Machine-learning estimates, not calculations

crystal	theory	remark	work of interfacial separation [J/m2]
hexagonal close-packed Lu(0001)/tetragonal TiAlN2(001) [rock salt (100)]	ML-r2SCAN+rVV10	-	2.62
rhombohedral AgScO2(0001)/rosiaite-type PbSb2O6(11-20)	ML-r2SCAN+rVV10	-	1.1
cubic ZrIr3(100)/cubic CaTe(100)	ML-r2SCAN+rVV10	this method failed a lab check: work of separation	2.02
P63/mmc CuS(0001) on Im-3m Mo(100)	ML-r2SCAN+rVV10	-	3.9
hexagonal Zr(10-11)/rhombohedral NaErS2(0001)	ML-r2SCAN+rVV10	this method failed a lab check: work of separation	1.23
P4132 Ta3Al2C(110) on P-3m1 Zr5Te6(11-20)	ML-r2SCAN+rVV10	-	2.51
tetragonal AlInAs2(100) [zincblende (110)]/cubic Cu3NbSe4(110)	ML-r2SCAN+rVV10	-	0.83
P-62m TaN(10-10) on P6/mmm SrPd5(10-10)	ML-r2SCAN+rVV10	-	4.28
hexagonal Re(10-10)/orthorhombic Ni2Si(101)	ML-r2SCAN+rVV10	-	4.82
orthorhombic CoB(001)/cubic InSb(110)	ML-r2SCAN+rVV10	this method failed a lab check: work of separation	1.97
cubic ErSb(100)/cubic C(111)	ML-r2SCAN+rVV10	this method failed a lab check: work of separation	2.9
cubic LaZn(110)/simple cubic Po(100)	ML-r2SCAN+rVV10	-	1.6
C2/m Pt3Si(11-1) on P42/mnm TaO2(100)	ML-r2SCAN+rVV10	-	2.13
cubic Pd3Sn(100)/half-Heusler LiAlSi(110)	ML-r2SCAN+rVV10	this method failed a lab check: work of separation	3.38
cubic YZn(110)/scheelite ZrGeO4(001)	ML-r2SCAN+rVV10	this method failed a lab check: work of separation	2.5
trigonal Ag2F(01-11)/cubic Ir(111)	ML-r2SCAN+rVV10	-	2.24
P63/mmc Nb2AlC(0001) on F-43m InSb(110)	ML-r2SCAN+rVV10	this method failed a lab check: work of separation	2.53
tetragonal NbAs(001)/tetragonal BaTe2(112)	ML-r2SCAN+rVV10	this method failed a lab check: work of separation	2.61
Pnma SrIn2O4(100) on Pnma YCuS2(100)	ML-r2SCAN+rVV10	-	1.24
Fm-3m LaH2(111) on P-3c1 Mg4Ta2O9(0001)	ML-r2SCAN+rVV10	this method failed a lab check: work of separation	0.7
P-6m2 NbN(10-12) on P4/mbm Mo3B2(110)	ML-r2SCAN+rVV10	-	4.71
orthorhombic Pd2B(010)/NiAs-type RhTe(10-10)	ML-r2SCAN+rVV10	-	1.52
cubic LuS(100)/cubic TiRu(110)	ML-r2SCAN+rVV10	-	2.36
TaN(10-11) [P-6m2]/γ-Ni(100)	ML-r2SCAN+rVV10	-	4.58